This document contains no calculations or measurements, only machine-learned estimates of what each named method would give. Some random noise has been added.

If you need the work of adhesion (energy per area to part the interface into relaxed surfaces, leaving the impurity where the energy is lower) for K(110) on rock salt-type TiN(110) with 7.0e14 oxygen atoms per square centimetre where the two meet (remark: not checked against measurements), ML-estimated r²SCAN gives 1.6 J/m^2.
Here the relaxed film-substrate work of separation for Cr(110) on ZrO2(111) (baddeleyite type) with 1.2e15 sulfur atoms per square centimetre where the two meet (remark: not checked against measurements) is given by ML-estimated r²SCAN as 0.03 J/m^2.
Our ML-estimated r²SCAN estimate of the interfacial work of separation (both surfaces relaxed, impurity retained by the one that binds it more strongly) for Co(0001)/SrO-terminated cubic perovskite-type SrTiO3(001) with sulfur at 0.20 monolayer coverage between film and substrate (remark: not checked against measurements) is 0.43 J/m^2.
ML-estimated r²SCAN+rVV10 interfacial work of separation (both surfaces relaxed, impurity retained by the one that binds it more strongly) for the Y(0001)/α-MoB-type MoB(112) boundary decorated with 2.6e14 hydrogen atoms per square centimetre (remark: this method has passed no lab check, and failed one on pairs that react): 3.6 J/m^2.
The ML-estimated r²SCAN result for the relaxed adhesion energy (work per area to split the interface, minimized over which surface keeps the impurity) of C40-type TaSi2(11-21) covered first with titanium at an areal density of 4.3 nm^-2 and then with In(101) (remark: not checked against measurements) is 2.3 J/m^2.
ML-estimated r²SCAN predicts the impurity-modified work of separation for the Mo(110)/Sr-terminated orthorhombic perovskite-type SrHfO3(010) stack with 1.5 atoms/nm² of fluorine between the layers (remark: not checked against measurements) to be 0.9 J/m^2.
The interfacial work of separation (both surfaces relaxed, impurity retained by the one that binds it more strongly) that ML-estimated r²SCAN+rVV10 assigns to the Pt(001)/rutile-type IrO2(110) boundary decorated with 1/4 ML of chlorine (remark: this method has passed no lab check, and failed one on pairs that react) is 1.52 J/m^2.
